HfTi5Ga2FeSn8 (P-4m2) by ML-DFT (PBEsol) → G-modulus 63 GPa
Ba5La5Ti6Ge4Os5 (Pbam) by ML-DFT (r2SCAN) → free-carrier plasma frequency 1.49 eV
Sc2CaTe4 (R-3m, rhombohedral) by ML-r2SCANh (remark: without LO-TO splitting) → top zone-centre optical mode 266 cm^-1
amorphous Ge35Ga13Se52 by ML-DFT (r2SCAN) (remark: a learned potential made the glass) → low-frequency dielectric constant 18.4
Rh2S3 (100) [Pbcn]/BaSnO3 (100) [Pm-3m] heterojunction by ML-r2SCAN+rVV10 with HSE06 band edges → valence band offset of Rh2S3 with respect to BaSnO3 1.72 eV
Ba3Si2P4 (C2/c, monoclinic) by ML-r2SCAN+rVV10 (remark: without LO-TO splitting) → top zone-centre optical mode 505 cm^-1
melt-quenched amorphous Hf0.23Ge0.36S0.41 by ML-r2SCAN+rVV10 (remark: a learned potential made the glass) → formation energy relative to the pure elements -0.75 eV/atom
Ti4AgTe6S2 (P3121) by ML-r2SCAN+rVV10 (remark: without LO-TO splitting) → top zone-centre optical mode 324 cm^-1
Fe2CuO5 (P2_1/c, monoclinic) by ML-DFT (r2SCAN) → estimated band-gap energy 0.06 eV
crystalline Ta3Pb/amorphous HfSiO4 gate stack, with 7 interfacial O atoms per nm² by ML-DFT (r2SCAN) (remark: a learned potential made the glass) → work per unit area to separate the interface without relaxation 1.32 J m⁻²
YbInMoO6 (Pccn, orthorhombic) by ML-DFT (r2SCAN) → formation enthalpy -2.44 eV/atom
C24H20N2O10Pb2 (P-1) by ML-r2SCAN+rVV10 → CBM effective mass 5.2 m0
Ba(H2PO2)2 (Ccce) by ML-r2SCAN and r2SCAN+rVV10 → ε(0) 5.48
TiAl8C7 (R-3m, rhombohedral), aluminum–titanium anti-site defect pair, charge: 0 by ML-DFT (r2SCAN) → site-exchange energy for two neighboring atoms 1.64 eV
TaNi3/diamond (100) by ML-DFT (r2SCAN) → interface energy 3.82 J m⁻²
CdTe2 (P4_32_12, tetragonal), Va_{Te} defect by ML-DD-RSH-CAM (remark: further charges may be stable) → (+/0) level relative to the valence band maximum 0.37 eV
amorphous Bi64Si19Cu17 oxide by ML-r2SCAN with HSE06's shift (remark: a learned potential made the glass; this method failed a lab check) → estimated band gap energy by the Tauc method 3.40 eV
melt-quenched amorphous Ge0.13Sb0.22Te0.53Se0.12 by ML-DFT (r2SCAN) (remark: a learned potential made the glass) → low-frequency dielectric constant 34.3
LiBaInTe2 (01-15) (R3m, rhombohedral) by ML-r2SCAN+rVV10 → surface energy 0.37 J m⁻²
melt-quenched amorphous Ge0.21Sb0.27Te0.19Se0.33 by ML-r2SCAN+D3 (remark: a learned potential made the glass) → energy of formation (E_form) -0.06 eV/atom
Ag2ZnCoS3 (0 1 0) (Cc, monoclinic) by ML-r2SCAN+rVV10 → VBM depth below vacuum 5.77 eV
melt-quenched amorphous GeScOxNy (Ge:Sc = 56:44, O:N = 64:36) by ML-hybrid DFT (HSE06) (remark: a learned potential made the glass) → estimated bandgap with tail states 3.79 eV
Ca7SrTi8O24 (I4mm, tetragonal), calcium–strontium anti-site defect pair, charge: 0 by ML-DFT (r2SCAN) → site-exchange energy for two neighboring atoms -0.05 eV
Ga8SbAs7 (1 0 -1) (C2, monoclinic) by an ML model of the study of adsorption in HSE06+D4 (starting from r2SCAN's structures) → O adsorption energy (HSE06+D4) 0.98 eV